Values estimated by a neural network for real and hypothetical materials.

Formula, Symmetry, Method, Ionization energy [eV]
CCu₄P₄ (001), P1̄, ML-r²SCAN+U+rVV10, 4.87
BiO₄Sr (001), I4₁/a, ML-DFT-r2SCAN, 6.43